Estimated by a model fitted to DFT

Task: estimate the ML-r2SCAN+rVV10 result for cubic Sc4C3(110) deposited on monoclinic ZrS3(001).
Answer: work per unit area to separate the interface into two free surfaces 2.25 J/m^2

Q: What does ML-r2SCAN+rVV10 give for Pu2C3-type Y2C3(100) deposited on α-Ta(110)?
A: The work per unit area to separate the interface into two free surfaces is 3.22 J/m^2.

Task: estimate the ML-r2SCAN+rVV10 result for P4/mmm TiAl(001) on I4/mcm Ir3Si(101).
Answer: work per unit area to separate the interface into two free surfaces 6.04 J/m^2

Task: estimate the ML-r2SCAN+rVV10 result for P63/mmc CaIn2P2(0001) on Pnma YF3(101).
Answer: work per unit area to separate the interface into two free surfaces 0.61 J/m^2

Task: estimate the ML-r2SCAN+rVV10 result for tetragonal NbP(103) deposited on hexagonal Nd(0001).
Answer: work per unit area to separate the interface into two free surfaces 2.83 J/m^2

Q: What does ML-r2SCAN+rVV10 give for cubic YB6(110) deposited on rhombohedral BaTiF6(01-12) (remark: this method failed a lab check: work of separation)?
A: The work per unit area to separate the interface into two free surfaces is 1.11 J/m^2.

Task: estimate the ML-r2SCAN+rVV10 result for P63/mmc Sm(0001) on C2/c ZnSiO3(100) (remark: this method failed a lab check: work of separation).
Answer: work per unit area to separate the interface into two free surfaces 2.64 J/m^2

Task: estimate the ML-r2SCAN+rVV10 result for orthorhombic IrGe(011) deposited on L12 VRh3(100).
Answer: work per unit area to separate the interface into two free surfaces 4.06 J/m^2